These calculated values have been blurred a little, so none is exact.

Going by approximate r²SCAN+rVV10 with HSE06 band edges, the VBM of GaSe relative to AlPO₄ for a P6₃/mmc gallium selenide (0001)/P3₁21 aluminum phosphate (0001) stack should be about 2.84 eV.
Next is substitutional Mg adjacent to substitutional Mg (Mg_C–Mg_C) in diamond (C), where approximate DFT (r2SCAN) puts the metastable ε(−1/−2) − E_v at about -0.1 eV.
The bulk-to-interface segregation energy ΔE_seg (GaAs bulk reference) for B in place of Ga or In at the interface of In0.25Ga0.75As on GaAs(001) (0.78×10¹⁴ per cm²), according to approximate DFT (r2SCAN), is -0.1 eV.
System: Mg replacing Ti adjacent to a H interstitial defect (Mg_Ti–Hᵢ) in anatase O₂Ti (remark: the host may rearrange around Mg_Ti–H_i(+2); the host may rearrange around Mg_Ti–H_i(+1)); functional: approximate hybrid DFT (HSE06); ε(+2/+1) − E_v: 1.2 eV.
System: the InAs₀.₈₁₂₅Sb₀.₁₈₇₅/In₀.₃₁₂₅Al₀.₆₈₇₅As₀.₂₅Sb₀.₇₅ heterojunction grown on GaSb(001); functional: approximate HSE06 + SOC; VBM of InAs₀.₈₁₂₅Sb₀.₁₈₇₅ relative to In₀.₃₁₂₅Al₀.₆₈₇₅As₀.₂₅Sb₀.₇₅: -0.03 eV.
At the approximate DFT (r2SCAN) level, the metastable ε(+2/+1) − E_v for Hf on La's site next to Zr on La's site in hexagonal La2O3 (P-3m1) is about 3.3 eV.
For Cl replacing Te adjacent to In replacing Cd (Cl_Te–In_Cd) in CdTe (cadmium telluride), we find the approximate hybrid DFT (HSE06) metastable E_c − ε(+1/0) to be 0.55 eV.
The table lists the approximate hybrid DFT (HSE06) dopant energy in bulk Si relative to bulk Si₀.₇₅Ge₀.₂₅ for H_i at the Si/Si₀.₇₅Ge₀.₂₅(001) heterointerface (1.66×10¹⁴ per cm²) (remark: the alloy is an ordered stand-in) as about -0.1 eV.
Applied to interstitial hydrogen at the interface of Si₀.₅Ge₀.₅ grown on (110)-oriented silicon (0.6×10¹⁴ per cm²) (remark: the alloy is an ordered stand-in), approximate DFT (r2SCAN) gives the bulk-to-interface segregation energy ΔE_seg (Si₀.₅Ge₀.₅ bulk reference) as about 0.01 eV.
The approximate HSE06 + SOC VBM of In₀.₃₁₂₅Ga₀.₆₈₇₅Sb relative to InAs₀.₅₆₂₅Sb₀.₄₃₇₅ for the In₀.₃₁₂₅Ga₀.₆₈₇₅Sb/InAs₀.₅₆₂₅Sb₀.₄₃₇₅ heterojunction grown on InAs₀.₅₆₂₅Sb₀.₄₃₇₅(001) (remark: a layer has next to no gap) is 0.14 eV.
Checked the approximate hybrid DFT (HSE06) impurity energy difference (In₀.₅Ga₀.₅P bulk minus GaAs bulk) for Al replacing Ga or In at the interface of In₀.₅Ga₀.₅P grown on GaAs(001) (1.56×10¹⁴ per cm²) and got about -0.2 eV.
